Q: What does ML-DFT (r2SCAN) give for the Ca–Ba exchange defect in Ba1 Ca1 O6 Re1 Sr1 (C2/c) (charge: 0)?
A: The energy to exchange two nearby atoms is 1.63 eV.